Values estimated by a neural network for known or invented materials (not first-principles results)

Task: estimate the ML-r2SCAN+rVV10 result for Pb13H11F2N3S3 (P2_1, No. 4).
Answer: hole mass 1.2 m_e

Task: estimate the ML-HSE06 result for PuRhCa2O6 (Fm-3m, No. 225).
Answer: hole mass 1.9 m_e

Task: estimate the ML-r2SCAN+U result for Ba3VB3O9 (R-3, No. 148).
Answer: hole mass 19 m_e

Task: estimate the ML-r2SCAN result for W2BiYO9 (Pnma, No. 62).
Answer: hole mass 4 m_e

Q: What does ML-r2SCAN+rVV10 give for K4BeSb2 (R-3m)?
A: The hole mass is 3 m_e.

Q: What does ML-r2SCAN+rVV10 give for GeOSe (P2_1/c, No. 14)?
A: The hole mass is 1.9 m_e.

Task: estimate the ML-r2SCAN+rVV10 result for K4CeMgBr8Cl2 (C2/m).
Answer: hole mass 4 m_e

Task: estimate the ML-r2SCAN+U result for CoAcRbO4 (P2_1/m, No. 11).
Answer: hole mass 21 m_e

Q: What does ML-r2SCAN give for Li2SnN2 (P-3m1)?
A: The hole mass is 1.1 m_e.

Task: estimate the ML-HSE06 + SOC result for SnC (R3m, No. 160).
Answer: hole mass 0.7 m_e

Task: estimate the ML-r2SCAN+rVV10 result for Cs2CeSc2S6 (C2/m).
Answer: hole mass 1.4 m_e

Q: What does ML-r2SCAN+rVV10 give for BaAl2AuBr10 (P-1)?
A: The hole mass is 7 m_e.

Q: What does ML-r2SCAN give for IrGa2Cu3O6 (P1, No. 1)?
A: The hole mass is 4 m_e.

Task: estimate the ML-r2SCAN result for MoHoAgO5 (C2/c, No. 15).
Answer: hole mass 4 m_e

Q: What does ML-r2SCAN+U give for MoGaYO5 (C2/c, No. 15)?
A: The hole mass is 2.1 m_e.

Task: estimate the ML-r2SCAN result for InBrF2 (P4_2/mnm, No. 136).
Answer: hole mass 1.8 m_e

Q: What does ML-r2SCAN+rVV10 give for Cd2PbCs2S4 (C2/m, No. 12)?
A: The hole mass is 1.4 m_e.

Q: What does ML-r2SCAN give for Zn2K4Cs2Sb8O19 (C2/m, No. 12)?
A: The hole mass is 4 m_e.

Task: estimate the ML-r2SCAN result for PbGeO4 (Pbam).
Answer: hole mass 2.4 m_e

Task: estimate the ML-r2SCAN+U result for MgMnAlO4 (P4122).
Answer: hole mass 6 m_e

Task: estimate the ML-r2SCAN+U result for Pb2VO10Se3 (P2_1/c, No. 14).
Answer: hole mass 12 m_e

Task: estimate the ML-r2SCAN+U result for NiCr7TiO18 (P312, No. 149).
Answer: hole mass 6 m_e

Q: What does ML-r2SCAN give for Zn2O2F4 (Fm-3, No. 202)?
A: The hole mass is 10 m_e.

Task: estimate the ML-r2SCAN result for CsSe4S5 (P-1, No. 2).
Answer: hole mass 2.1 m_e

Task: estimate the ML-r2SCAN+rVV10 result for DyNaTe2 (R-3m, No. 166).
Answer: hole mass 0.5 m_e

Q: What does ML-r2SCAN+rVV10 give for V5SbO15 (P4/n, No. 85)?
A: The hole mass is 2.8 m_e.

Q: What does ML-r2SCAN+U give for OsFe3O7 (P-1, No. 2)?
A: The hole mass is 3 m_e.

Q: What does ML-r2SCAN give for HfCu3Cs2F12 (R-3m, No. 166)?
A: The hole mass is 10 m_e.

Q: What does ML-r2SCAN+rVV10 give for ordered Mg0.75Hg0.25Se (I-42m, No. 121)?
A: The hole mass is 1.2 m_e.

Task: estimate the ML-r2SCAN result for GaBiO3 (Fdd2, No. 43).
Answer: hole mass 2.0 m_e

Task: estimate the ML-r2SCAN+U+rVV10 result for InBeKCl6 (C2, No. 5).
Answer: hole mass 10 m_e

Task: estimate the ML-r2SCAN+U result for Na2Li3CoO4 (Pnnm).
Answer: hole mass 13 m_e